{"compound": "monoclinic C6H9KO8", "space_group": "P2_1, #4", "method": "ML-r2SCAN", "isotopically pure average lattice thermal conductivity at 300 K (r2SCAN, BTE) [W m⁻¹ K⁻¹]": 1.1}
{"compound": "monoclinic ThCsSe2F", "space_group": "P2_1/m, #11", "system": "cesium vacancy (Va_Cs) diffusion, ion charge: 1, path: the easiest", "method": "ML-r2SCAN+rVV10 on a learned potential's paths", "migration energy ΔEm [eV]": 0.7}